At the ML-HSE06 level, Rb<sub>5</sub>(CrF<sub>2</sub>)F<sub>4</sub>·2H<sub>2</sub>O [Pccn] shows an estimated band gap of 5.72 eV. At the ML-HSE06 level, Sm<sub>2</sub>SCl<sub>4</sub> [C2/c] (remark: 4f levels left out) shows an estimated band gap of 4.71 eV. At the ML-HSE06 level, AcNa<sub>2</sub>RbBr<sub>6</sub> [R3] shows an estimated band gap of 5.65 eV. According to ML-HSE06, Hg<sub>2</sub>Cd<sub>3</sub>Zn<sub>4</sub>S<sub>9</sub> [Cc] has an estimated band gap of 2.08 eV.